Within ML-r²SCAN, Ra2BaNb2O8 [C2/c] is found to have a formation energy per atom of -3.1 eV atom⁻¹.

the In0.125Ga0.875As0.6875P0.3125–AlxGa1−xAs (x = 0.5) heterointerface (substrate: GaAs(001)) was studied in ML-HSE06 + spin-orbit coupling (remark: this method failed a lab check), where its VBM of In0.125Ga0.875As0.6875P0.3125 relative to Al0.5Ga0.5As equals 0.2 eV.

BaSrZnN2 [I4mm] was studied in ML-r²SCAN (remark: without LO-TO splitting), where its highest-frequency Γ mode without LO–TO splitting equals 679 1/cm.

amorphous Al93Ni7 oxide was studied in ML-r²SCAN (remark: a learned potential made the glass), where its DC dielectric constant equals 9.

the InxGa1−xAs (x = 0.4375)–InxGa1−xAs (x = 0.5) heterointerface (substrate: In0.25Ga0.75As(001)) was studied in ML-HSE06 + spin-orbit coupling (remark: this method failed a lab check), where its VBM of In0.4375Ga0.5625As relative to In0.5Ga0.5As equals 0.0 eV.

Within ML-r2SCAN+rVV10, amorphous Hf57Au43 oxide (remark: a learned potential made the glass) is found to have a modulus of elasticity of 103 GPa.

the In0.125Al0.875P0.25Sb0.75–AlAs1−xSbx (x = 0.625) heterointerface (substrate: InP(001)) was studied in ML-HSE06 + spin-orbit coupling (remark: this method failed a lab check), where its CBM of AlAs0.375Sb0.625 relative to In0.125Al0.875P0.25Sb0.75 equals 0.0 eV.

Within ML-r²SCAN, a (110)-oriented surface of Mg3Zn12MnS16 [I-43m] is found to have a surface energy of 0.6 J/m².